crystal; space group; case; theory; remark; result
melt-quenched amorphous 61.4ZrO2–32.8WO3–5.8P2O5 (mol%); -; -; ML-r2SCAN; a learned potential made the glass; static dielectric constant 14.6
CaPd4Au3; Pmma; (001) surface; ML-r2SCAN; -; γ_surf 1.14 J m⁻²
orthorhombic Sn2Se2Bi; Immm; -; ML-r2SCAN+rVV10; -; enthalpy of formation -0.27 eV atom⁻¹
interface of Ga0.1875Al0.8125As with Ga0.1875Al0.8125P, pseudomorphic on In0.344Ga0.656P(001); -; -; ML-HSE06 + SOC; this method failed a lab check; valence band offset Ev(Al0.8125Ga0.1875As) − Ev(Al0.8125Ga0.1875P) 0.46 eV
monoclinic Fe3IrSi8; P2/m; (1 1 0) surface; ML-RPBE; -; energy of adsorption of OH (GGA-RPBE) -0.74 eV
amorphous As91Ge9 oxide; -; -; ML-r2SCAN; a learned potential made the glass; static dielectric constant 8.5
tetragonal RhCu4Zn5; P4/mmm; (1 1 2) surface; ML-PBEsol; -; work function φ 4.75 eV
hexagonal Zr; P6_3/mmc; isolated Co impurity; ML-r2SCAN; -; solution energy referenced to the solute's elemental chemical potential 1.00 eV
orthorhombic Ca2CeS4; Pbam; -; an ML model of a calculation of effective masses (r2SCAN on HSE06's structure, without spin-orbit coupling); -; ⟨mh*⟩ 1.90 m_e
interface of AlP0.125As0.875 with Ge0.84375Si0.15625, pseudomorphic on Ge(110); -; -; ML-HSE06 + SOC; this method failed a lab check; valence band offset Ev(AlAs0.875P0.125) − Ev(Si0.15625Ge0.84375) -1.21 eV
rhombohedral LaZnSb4Pt2Au4; R3m; -; ML-r2SCAN; -; free-carrier plasma frequency 3.83 eV
orthorhombic Hf2Ru2La; Immm; (0 0 1) surface; ML-RPBE; -; N adsorption energy (RPBE) -1.41 eV
monoclinic CdZnTe2; Cm; Cu substitutional on Zn (Cu_{Zn}), in the growth regime where the defect forms most readily; ML-r2SCAN+rVV10 with HSE06 band edges; further charges may be stable; defect formation energy with EF halfway between the VBM and CBM -0.02 eV
cubic K3Sb; Fm-3m; -; ML-r2SCAN and r2SCAN+rVV10; -; total (electronic + ionic) dielectric constant 15.1
monoclinic Cs4Hg3Zn3Sn2Se12; C2/c; temperature: 300; ML-r2SCAN; -; isotope-pure κph at room temperature, averaged over directions (BTE, r2SCAN) 0.297 W/m-K
cubic RhAsTe; P2_13; -; ML-r2SCAN+rVV10; -; enthalpy of formation -0.59 eV atom⁻¹
monoclinic BaSrPa2Sb2O12; P2; at a temperature of 300 K; ML-r2SCAN; -; monoisotopic lattice thermal conductivity 2.28 W/m-K
tetragonal Ba4Al9; I4/mmm; (1 1 2) surface; ML-PBEsol; -; work function φ 2.63 eV
tetragonal LaAsO4; I4_1/amd; B interstitial (B_{i}); an ML model of the study of a defect (r2SCAN, against HSE06's band edges); further charges may be stable; defect formation energy at mid-gap under the most favorable growth conditions 3.22 eV
orthorhombic HfLa4As3; Pnma; -; ML-r2SCAN; -; estimated Eg 0.00 eV
amorphous Fe45Ni31P24; -; -; ML-r2SCAN; a learned potential made the glass; density (d) 7.37 g/cm³
Zr6TaRh5; Immm; -; ML-r2SCAN; -; modulus of rigidity 44.0 GPa
tetragonal Hf2Ni9Pd; P4/mmm; -; ML-r2SCAN; -; free-carrier plasma frequency 2.96 eV
orthorhombic Sr3HfO5; Pmc2_1; -; ML-PBEsol+U; -; ε∞ 3.91
orthorhombic BaRhBiSb; Cmcm; -; ML-r2SCAN+rVV10; -; bulk modulus K 68 GPa
melt-quenched amorphous 31.6Al2O3–36.8ZrO2–31.6HfO2 (mol%); -; -; ML-r2SCAN with HSE06's shift; "a learned potential made the glass; this method failed a lab check"; estimated Tauc optical gap 5.46 eV
trigonal RbRu2O6; P-31m; Rb_{i} migration, ion charge: 2, path: the easiest; ML-r2SCAN on a learned potential's paths; -; barrier height for migration 0.54 eV
I-42d AgInS2(110) on Fm-3m Mg2Sn(110); -; -; ML-r2SCAN+rVV10; this method failed a lab check; work per unit area to separate the interface into two free surfaces 1.09 J m⁻²
melt-quenched amorphous Fe55P22B23; -; -; ML-r2SCAN; a learned potential made the glass; formation energy per atom (E_form) -0.06 eV atom⁻¹
tetragonal AgMg2GaO4; I-42m; Ga vacancy defect (Vac_{Ga}); ML-r2SCAN+rVV10 with HSE06 band edges; further charges may be stable; (0/-) acceptor level above the valence band 1.63 eV
a-HfSiO4 with a NbPt overlayer, interfacial oxygen 7 nm⁻²; -; -; ML-r2SCAN; "a learned potential made the glass; this method failed a lab check"; effective workfunction Φ_eff 5.21 eV
tetragonal Ag2CuSbS4; I-42m; (1 0 2) surface; ML-r2SCAN; -; γ_surf 0.31 J m⁻²